Surrogate-model predictions

P6/mmm HfB2(0001) deposited on Fm-3m PbF2(111) by ML-estimated r²SCAN+rVV10 (remark: this method failed a lab check: work of separation) -> work of interfacial separation 2.32 J m-2
P21/m TiS3(001) on F-43m CdSe(110) by ML-estimated r²SCAN+rVV10 -> work of interfacial separation 0.24 J m-2